Machine-learning estimates, not calculations

crystal & theory & ideal work of separation (W_sep) [J/m^2] \\
\hline
ZnRh2O4(100)/Ba2CaWO6(110) & surrogate r2SCAN+rVV10 & 2.27 \\